# Properties predicted by machine learning (not simulated directly)

[ML-evGW0] monoclinic HfIn₂Mg₁₀Se₇Te₆ (P2₁/m): estimated bandgap = 1.76 eV
[ML-hybrid DFT (HSE06)] cubic Cu₆GeO₈ (Fm-3m): estimated bandgap = 2.70 eV
[ML-hybrid DFT (HSE06)] triclinic ordered Rb₀.₅Li₀.₅CeSe₇S (P-1): estimated bandgap = 1.65 eV
[ML-hybrid DFT (HSE06)] Ba5NiBi7O22 (P2/m): estimated bandgap = 0.00 eV
[ML-hybrid DFT (HSE06)] rhombohedral LaN₂O₇Ta₄W (R-3m): estimated bandgap = 0.00 eV
[ML-hybrid DFT (HSE06)] monoclinic Al₂AsKSi (P2/m): estimated bandgap = 0.77 eV
[ML-evGW0] orthorhombic Al₂BN₇Zr₃ (Pna2₁): estimated bandgap = 3.06 eV
[ML-hybrid DFT (HSE06)] cubic Al₁₆Co₇Sc₆ (Fm-3m): estimated bandgap = 0.00 eV
[ML-hybrid DFT (HSE06)] Tl2Ag2HgZn3Sb4S12 (C2): estimated bandgap = 2.18 eV
[ML-hybrid DFT (HSE06)] rhombohedral Ca₄Te₅Zn (R3m): estimated bandgap = 2.22 eV
[ML-DD-r2SCANH with spin-orbit coupling] tetragonal O₂₀Pb₁₉Sn (P4): estimated bandgap = 2.28 eV
[ML-hybrid DFT (HSE06)] monoclinic AuCaGe₂Ir (P2₁/m): estimated bandgap = 0.00 eV